Estimates, from a fitted model

Table. ML-estimated bandgap [eV].
Mn₂.₉₉Ir₀.₀₁Si₂Te₆ | 1.16
GaC₀.₁₅N₀.₈₅ | 3.02
AlO₀.₀₂Se₀.₉₈ | 2.35
PdRb₂Se₈ | 1.49
RbSmHgSe₃ | 2.34
CrPr₀.₁₅S₄Sb₀.₈₅Sn | 1.04
TbP₂ErO₈ | 7.91
Eu₂AlH₄ (Pnma) | 1.58
VOCl₀.₃I₀.₇ | 1.70
Sr2GeTe2S2 | 1.49
La6V3Co6Se4S18 | 0.68
K₂ZnSn₃Se₈ | 1.99
Ag₂ZnSn₀.₅Ge₀.₅S₄ | 2.17
Rb₂Zn₃O₄ | 3.39
B0.03In0.97As | 0.39
CsP(CrO₄)₂ | 1.71
Ce₀.₉₃Zr₀.₀₇O₂ | 3.21
Mo₀.₀₇W₀.₉₃S₂ | 2.08
EuYbAgSe₃ | 1.57
Cu₃NaNi₂O₆ | 1.14
SiTe3Ag2 (Cc) | 0.82
BaIr2N2O2 | 0.48
Be₂La₁.₈₄Sm₀.₁₆O₅ | 5.67
CuHgSe1.85Te0.15O6 | 2.72
CeZn2Ge4O12 | 3.76
CsScSe₁.₄Te₀.₆O₆ | 4.37
Cu₁.₉₁Ni₀.₀₉O | 2.37
Ga₂TeS | 1.89
CeTl₄Al₅ZnTe₁₆ | 0.92
Au₇GeSe₅I | 1.16
Mo₀.₂W₀.₈S₂ | 2.08
Na₂Cu₀.₉₈Ag₀.₀₂SbS₃ | 1.79